Approximate values from a learned model

| Crystal | Symmetry | Functional | Electron effective mass [m_e] |
|---|---|---|---|
| C$_{13}$H$_{12}$Cl$_2$O$_5$ | P2$_1$ | ML-r2SCAN+rVV10 | 9.1 |
| NaLa2SbO6 | P21/c | ML-r2SCAN meta-GGA | 0.97 |
| C$_{12}$H$_{12}$K$_2$O$_{14}$Rb$_2$ | P-1 | ML-r2SCAN+rVV10 | 6.5 |
| RbRa2BiO5 | Immm | ML-r2SCAN meta-GGA | 0.55 |
| K2Rb4Ta3Se3Br15 | P21/c | ML-r2SCAN+rVV10 | 3.8 |
| GaNaCs$_2$P$_2$ | Ibam | ML-r2SCAN+rVV10 | 0.58 |
| In$_{12}$LiSi$_7$As$_7$Se$_{43}$ | I-42m | ML-r2SCAN+rVV10 | 0.53 |
| C$_{14}$H$_{14}$BeN$_6$O$_3$Mo$_2$ | C2/c | ML-r2SCAN+rVV10 | 7.4 |